These calculated values have been blurred a little, so none is exact

β-Si3N4, C on N's site next to Ge on Si's site by approximate HSE06 → equilibrium binding energy at mid-gap 0.16 eV
monoclinic ZrO2, single Sr atom replacing Zr as a nearest neighbour of Ca substituting for Zr by approximate HSE06 (remark: the host may rearrange around Ca_Zr–Sr_Zr(+1); a lower state of Ca_Zr–Sr_Zr(+1) may be missing; the host may rearrange around Ca_Zr–Sr_Zr(0)) → +1/0 level, VBM-referenced 0.82 eV
4H-SiC in P63mc, Ti_Si-C_i complex by approximate HSE06 → binding energy of the 0 complex 1.22 eV
m-HfO2, In on Hf's site next to Y on Hf's site by approximate HSE06 (remark: the host may rearrange around In_Hf–Y_Hf(0); the host may rearrange around In_Hf(+1); the host may rearrange around Y_Hf(+1)) → binding energy (Fermi level at the host's own trapped hole's level) 0.97 eV
HfZrO4 in Pc, vacant O site adjacent to a vacancy left by a missing Hf atom, an ordered alloy by approximate HSE06 (remark: v_Hf can rearrange into a lower defect) → binding energy (positive if they attract) (v_Hf(-4) + v_O(+1) → v_Hf–v_O(-3)) 1.25 eV
diamond, extra C atom between lattice sites and a single B atom replacing C side by side by approximate HSE06 → equilibrium binding energy at mid-gap 0.08 eV
quartz-type GeO2, Al on Ge's site next to Si on Ge's site by approximate HSE06 → transition level for 0/-1 relative to the VBM 2.02 eV
zinc-blende GaP, complex of an O_P substitution and substitutional Si on the Ga sublattice by approximate HSE06 (remark: O_P–Si_Ga(-2) has rearranged away from the named sites) → 0/-2 thermodynamic level (from VBM) 2.55 eV
wurtzite ZnO, Si atom occupying a Zn site paired with Si in place of one Zn atom by approximate HSE06 (remark: Si_Zn–Si_Zn(+4) may not be converged) → binding energy (positive if they attract) (Fermi level at the valence band's top) -2.04 eV
diamond cubic Si in Fd-3m, Au on Si's site next to Bi on Si's site by approximate HSE06 → ε(+1/0) referenced to the valence band edge 0.23 eV
SiGe, ordered as zinc blende (the real alloy is random), missing germanium atom beside substitutional phosphorus on the silicon sublattice by approximate HSE06 (remark: P_Si–v_Ge(-2) can rearrange into a lower defect; P_Si(+1) can rearrange into a lower defect; v_Ge(-3) can rearrange into a lower defect) → binding energy of the pair in charge state -2 1.66 eV
2H-WS2 in P63/mmc, tungsten vacancy next to the tungsten vacancy by approximate HSE06 (remark: v_W–v_W(-2) may not be converged; the host may rearrange around v_W–v_W(-1)) → transition level for -1/-2 relative to the VBM 1.39 eV
rock-salt MgO, N on O's site next to Na on Mg's site by approximate HSE06 → (+3/0) level measured from the valence band maximum 0.87 eV
alpha-Al2O3 in R-3c, Ga on Al's site next to Ga on Al's site by approximate HSE06 (remark: some electrons of Ga_Al–Ga_Al(-2) may be the host's own; some electrons of Ga_Al(-2) may be the host's own) → binding energy (positive if they attract) (Ga_Al(-2) + Ga_Al(0) → Ga_Al–Ga_Al(-2)) 0.55 eV
ZB GaAs, In_Ga-Te_As pair by approximate HSE06 → binding energy for all-neutral constituents -0.25 eV
rutile SnO2 in P42/mnm, substitutional Sb on the Sn sublattice next to interstitial H by approximate HSE06 → binding energy for Sb_Sn(+1) + H_i(+1) → Sb_Sn–H_i(+2) -0.49 eV